Estimated by a model fitted to DFT

monoclinic hafnia, K_i-Sr_Hf complex | estimated hybrid DFT (HSE06) | Eb ((Sr_Hf-K_i)^{-1} formed from Sr_Hf^{-2} + K_i^{+1}, > 0 is attractive) 0.72 eV
4H-silicon carbide (P6_3mc, No. 186), Pd_Si-Al_C complex | ML-hybrid DFT (HSE06) | Eb (EF at the CBM, > 0 is attractive) -0.6 eV